ML estimates for possibly hypothetical materials (not calculations).

Compound; Symmetry; Method; Result
trigonal AgMoO6Sb; P-31c, trigonal; ML-r2SCAN meta-GGA; hole effective mass 1.29 m_0
Cd4PtZr3O12; P21; ML-r2SCAN meta-GGA; hole effective mass 3.9 m_0
orthorhombic CsK2PSe4; Ama2, orthorhombic; ML-r²SCAN, averaged at 300 K, over all directions; mean hole effective mass mh* 2.26 m_0
triclinic BBe4N8PSi2; P1, triclinic; ML-r2SCAN meta-GGA; hole effective mass 1.46 m_0
orthorhombic H8Li5Mo; Cmmm, orthorhombic; ML-r2SCAN meta-GGA; hole effective mass 7.4 m_0
Gd2Po2O7; Fd-3m; ML-r2SCAN meta-GGA; hole effective mass 1.15 m_0
Sn6H10Cl2Cu2N2O2; C2/c; ML-r²SCAN+rVV10; hole effective mass 1.76 m_0
tetragonal GaInSb2; P-4m2, tetragonal; ML-r²SCAN, averaged at 300 K, over all directions; mean hole effective mass mh* 0.303 m_0
hexagonal CCaFKO3; P-62m, hexagonal; ML-r2SCAN meta-GGA; hole effective mass 3.21 m_0
monoclinic HO8S2TlU; P2_1/c, monoclinic; ML-r2SCAN meta-GGA; hole effective mass 10.5 m_0
monoclinic C22H27Cl2NSn; C2, monoclinic; ML-r²SCAN+rVV10; hole effective mass 11.0 m_0
hexagonal Ag2AsBa2Sb; P-6m2, hexagonal; ML-r²SCAN+rVV10; hole effective mass 0.175 m_0